Surrogate-model predictions for known or invented materials (not first-principles results).

Ca3Hf2TaN6 in I-4m2 / ML-r2SCAN / estimated band gap 0.0 eV
BaSnO3/Ba0.5Pb0.5ZrO3 on LaAl0.5Y0.5O3(001) / an ML model of a dielectric-dependent hybrid + spin-orbit coupling (remark: this method failed a lab check) / electron barrier from the first layer into the second 1.8 eV
rhombohedral Cs4K8Po3O12 in R3, no. 146 / ML-r2SCAN / estimated band gap 2.9 eV
rhombohedral NaMg3(CO3)4 in R32, no. 155 / ML-HSE06 / estimated band gap 0.0 eV
trigonal MgO2H2(0001)/hexagonal YCuO2(11-20) stack / ML-r2SCAN+rVV10 with HSE06 band edges / valence offset (film less substrate) -2.7 eV
YHf2AlGa4Au6 in I4mm / ML-PBEsol / resistivity at 300 K 30 μΩ cm
CaZnAlGe2 in P3m1, (01-12) surface / ML-RPBE / adsorption energy of O by RPBE -1.0 eV
interface of Ga0.3125Al0.6875As with ZnTe, coherently strained to (110)-oriented In0.8125Ga0.1875As0.3125P0.6875 / ML-HSE06 + spin-orbit coupling (remark: this method failed a lab check) / hole barrier from the first layer into the second -0.3 eV
non-crystalline Ta12Nb7.5Zr6Ti4.5O69.9 / ML-r2SCAN+rVV10 (remark: a learned potential made the glass) / density 5.9 g/cm³
orthorhombic ordered AuGa1.5Al0.5(100) surface in C222_1, no. 20 / ML-r2SCAN / work function 4.5 eV
orthorhombic Y2MnBBi in Cmmm, no. 65 / ML-r2SCAN+rVV10 / bulk modulus 71 GPa
rhombohedral Ba12Ag6N in R-3, no. 148, interchange of one Ag atom and one Ba atom, charge: 0 / ML-r2SCAN / energy to exchange two nearby atoms 1.5 eV
orthorhombic Mg2SiO4 in Cmmm, no. 65, oxygen vacancy migration, ion charge: -2, path: the easiest / ML-HSE06 on a learned potential's paths / migration barrier 1.3 eV
rhombohedral LuPt3AlTc3O12 in R-3, no. 148 / ML-r2SCAN+U / bulk modulus 226 GPa
α-Co2Si(100) on a cubic RbCl(100) substrate / ML-r2SCAN+rVV10 with HSE06 band edges (remark: this method failed a lab check) / electron barrier 1.7 eV
tetragonal Zr5Ti5GeBi6 in P4/mcc, no. 124 / ML-r2SCAN / shear modulus 46 GPa
Fd-3m Si(100) on P63mc ZnO(0001)A / ML-r2SCAN+rVV10 (remark: this method failed a lab check) / work of separation 2.8 J/m²
cubic Ra2PuTcO6 in Fm-3m, no. 225 / ML-r2SCAN / mean electron effective mass 9 electron masses
a-SiO2/a-HfO2 interface with TlO_x interlayer (Tl dose 10.9×10¹⁴ cm⁻²) / ML-r2SCAN (remark: a learned potential made the glass; this method failed a lab check; the HfO2 is largely crystalline) / threshold shift -1.16 V
hexagonal AlN in P6_3mc, no. 186, oxygen-on-nitrogen substitution / ML-HSE06 (remark: further charges may be stable) / transition level above valence band (0/-1) 5.3 eV
rhombohedral RbCeO2 in R-3m, no. 166 / ML-r2SCAN+rVV10 (remark: without LO-TO splitting) / highest zone-center phonon frequency 426 cm⁻¹
monoclinic K2B5C2N3 in C2/c, no. 15, neutral vacancy on the nitrogen sublattice, N-rich / ML-r2SCAN / formation energy 7.0 eV
Tb2Pt2O7 in Fd-3m / ML-PBE0 (remark: without LO-TO splitting) / highest zone-center phonon frequency 702 cm⁻¹
PdZn–GaAs(001) interface / ML-r2SCAN / interface energy 1.0 J/m²